Estimates, from a fitted model

Nominal ML-estimated band gap E_g of Hf₀.₉₈Ru₀.₀₂O₂: 4.99 electron-volts

Nominal ML-estimated band gap E_g of La₀.₀₄Pb₀.₉₆O₁.₉₆₈: 1.54 electron-volts

Nominal ML-estimated band gap E_g of NdLa3S6: 2.24 electron-volts

Nominal ML-estimated band gap E_g of CdNi2Se3: 1.02 electron-volts

Nominal ML-estimated total thermal conductivity of NaCdSb: 1.27 W/(m K)

Nominal ML-estimated elastic modulus E of MnNbTaTiZrN₅: 367 GPa

Nominal ML-estimated band gap E_g of Ba4InAgTe2.4Se3.6: 1.28 electron-volts

Nominal ML-estimated band gap E_g of MgCd₃Se₄ [I4̄2m]: 1.99 electron-volts

Nominal ML-estimated band gap E_g of Sr₀.₇₈Ca₀.₂₂CO₃: 6.84 electron-volts

Nominal ML-estimated band gap E_g of KInO₂: 3.72 electron-volts

Nominal ML-estimated volume per atom V₀ of KTbO₂: 17.25 Å³

Nominal ML-estimated band gap E_g of Sr₂GdInTe₅: 1.19 electron-volts

Nominal ML-estimated total thermal conductivity of Se0.78Te0.22: 1.36 W/(m K)

Nominal ML-estimated band gap E_g of AgInGeSe₄: 1.70 electron-volts

Nominal ML-estimated specific electrical resistance of RbEu(CuAs)₄: 100 μΩ-cm

Nominal ML-estimated bulk modulus of TeP: 29.1 gigapascals